# Machine-learning estimates for possibly hypothetical materials (not calculations)

ML-r²SCAN+rVV10 with HSE06 band edges gives substitutional rhenium on the molybdenum site (Re(Mo)) in molybdenum ditelluride (P6̄m2) (growth conditions most conducive to defect formation) (remark: further charges may be stable) a formation energy (EF = Eg/2) of 0.8 eV. an ML model of a dielectric-dependent hybrid + SOC predicts that the NaNbO₃/LaScO₃ interface grown on K₀.₅Ag₀.₅Ta₀.₂₅Sb₀.₇₅O₃(001) (remark: this method failed a lab check) has a conduction band offset of LaScO₃ with respect to NaNbO₃ of 3.0 eV. ML-HSE06 + SOC gives the InGaSb (In fraction 0.1875)/In₀.₆₂₅Al₀.₃₇₅As₀.₇₅Sb₀.₂₅ interface grown on GaSb(110) (remark: this method failed a lab check) a valence band offset of In₀.₁₈₇₅Ga₀.₈₁₂₅Sb with respect to In₀.₆₂₅Al₀.₃₇₅As₀.₇₅Sb₀.₂₅ of 0.6 eV. an ML model of the study of adsorption in HSE06+D4 (starting from r²SCAN's structures) predicts that a CrMn₃Ge(100) slab (Cm) has a NH₃ adsorption energy (HSE06+D4) of -1.1 eV. ML-HSE06 + SOC predicts that the GaAs/Al₀.₆₂₅Ga₀.₃₇₅P₀.₇₅Sb₀.₂₅ interface grown on Al₀.₆₈₇₅Ga₀.₃₁₂₅P(001) (remark: this method failed a lab check) has a valence band offset of GaAs with respect to Al₀.₆₂₅Ga₀.₃₇₅P₀.₇₅Sb₀.₂₅ of 0.2 eV. ML-r²SCAN with HSE06 band edges gives substitutional magnesium on the lanthanum site (Mg(La)) in lanthanum disilicate (C2/m) (growth conditions most conducive to defect formation) (remark: further charges may be stable) a formation energy (EF = Eg/2) of 0.8 eV. ML-r²SCAN+rVV10 gives Na₂₆AgBi₉ (P6₃/mcm) a modulus of rigidity of 12 GPa. ML-r²SCAN+U gives NiMnF4 (Pnc2) a mh* of 10 m_e. ML-DFT (r2SCAN) gives Hf₃Ti₃SnRu₂ (I4/mmm) a plasma frequency of 2.6 eV. ML-r²SCAN with HSE06 band edges gives substitutional magnesium on the gallium site (Mg(Ga)) in ScGaTeO₆ (P3̄1c) (growth conditions most conducive to defect formation) (remark: further charges may be stable) a formation energy (EF = Eg/2) of 0.4 eV. ML-DFT (r2SCAN) predicts that a CdNb₂O₂(103) slab (I4/mmm) has a WF of 4.0 eV. ML-r²SCAN with hybrid band edges predicts that the interface between Y₀.₈Si₀.₂O₁.₆ and InAlAs₂ (remark: a learned potential made the glass; this method failed a lab check) has a ΔEc (Y₀.₈Si₀.₂O₁.₆ minus InAlAs₂) of 2.0 eV. ML-r²SCAN+rVV10 with HSE06 band edges gives V on Mg's site in MgZn5Be4S10 (Cm) (remark: further charges may be stable) a donor level (1+/0) above Ev of 1.8 eV. ML-RPBE predicts that a Cr₂HfGe(112) slab (Cmcm) has an oxygen adsorption energy calculated with the RPBE functional of -2.2 eV. ML-DFT (r2SCAN) gives WNbO₃F₃ (R3m) a predicted band gap of 0.0 eV. ML-hybrid DFT (HSE06) predicts that amorphous As₃₆Te₆₄ (remark: a learned potential made the glass) has a predicted bandgap without tail states of 1.3 eV. an ML model of the study of adsorption in HSE06 (starting from r²SCAN's structures) gives a Th₅Sn₃Ge(101̄0) slab (P6₃/mcm) an energy of adsorption of OH from the Heyd–Scuseria–Ernzerhof (HSE06) functional of -2.0 eV. ML-DFT (r2SCAN) gives Zn2ZrO4 (C2/m) a modulus of rigidity of 48 GPa. ML-HSE06 + SOC predicts that In0.625Al0.1875Ga0.1875As/In0.8125Al0.1875As on Al0.8125Ga0.1875As(001) (remark: this method failed a lab check) has a conduction band offset of In₀.₈₁₂₅Al₀.₁₈₇₅As with respect to In₀.₆₂₅Al₀.₁₈₇₅Ga₀.₁₈₇₅As of -0.1 eV. ML-r²SCAN+U gives CaMg₇Ni₂O₁₀ (C2/m) a formation energy from the elements of -2.7 eV per atom. ML-DFT (r2SCAN) gives Mg₂Te₂O₇ (Cm) (temperature: 300 K) a monoisotopic lattice thermal conductivity of 3 W m⁻¹ K⁻¹. ML-r²SCAN+D3 gives amorphous Sb25Si21Te22S32 (remark: a learned potential made the glass) an energy of formation per atom of -0.3 eV per atom. ML-r²SCAN+U gives MnSrF₆ (R3̄) (remark: without LO-TO splitting) an ω_max(Γ) of 646 cm⁻¹. ML-DFT (r2SCAN) gives a Sr₂SnSi₂(150) slab (Cmmm) a surface energy of 0.6 J/m². ML-r²SCAN+rVV10 gives RbSbF₄ (Amm2) a conduction-band effective mass of 1.2 m_e. ML-DFT (r2SCAN) gives a GaTi₆N₄(110) slab (Cmcm) a WF of 3.4 eV. ML-r²SCAN+rVV10 with HSE06 band edges gives a P6₃/mmc RhTe(101̄0) contact on Pca2₁ ZrO₂(100) (remark: this method failed a lab check) a ΦBn of 2.1 eV. ML-hybrid DFT (HSE06) predicts that cadmium metasilicate (Cmcm) has a predicted band gap of 3.9 eV. ML-DFT (r2SCAN) gives BiGeTlS₄ (P4/nnc) an ε(0) of 32. ML-r²SCAN with hybrid band edges gives the interface between Ba₂Ga₂Te₅ and 4H-SiC (remark: a learned potential made the glass; this method failed a lab check) a ΔEc (Ba₂Ga₂Te₅ minus 4H-SiC) of 0.3 eV. ML-HSE06 + SOC predicts that the AlGaAs (Al fraction 0.625)/GaAlAs (Ga fraction 0.3125) interface grown on InP(001) (remark: this method failed a lab check) has a conduction band offset of Ga₀.₃₁₂₅Al₀.₆₈₇₅As with respect to Al₀.₆₂₅Ga₀.₃₇₅As of 0.0 eV. ML-r²SCAN with HSE06 band edges predicts that Li on Al's site in Ca3AlN3 (Cmce) (remark: further charges may be stable) has an acceptor level (0/1−) above Ev of 0.7 eV.